Machine-learning estimates, not calculations

{"formula": "Cu(001) coating on Ta2O5(111)", "xc": "ML-estimated r2SCAN+rVV10", "remark": "this method failed a lab check: a work of adhesion's change between two substrates", "work of interfacial separation per unit area [J/m²]": 1.04}
{"formula": "Bi2TeO6(110) (Cmce) grown on TlI(010) (Cmcm)", "xc": "ML-estimated r2SCAN+rVV10", "interface separation energy [J/m²]": 0.48}
{"formula": "TaN(100) (Fm-3m) grown on BP(100) (F-43m)", "xc": "ML-estimated r2SCAN+rVV10", "remark": "this method failed a lab check: work of separation", "interface separation energy [J/m²]": 3.31}
{"formula": "Fd-3m LuIr2(111) on P63/mmc Co(0001)", "xc": "ML-estimated r2SCAN+rVV10", "interface separation energy [J/m²]": 3.81}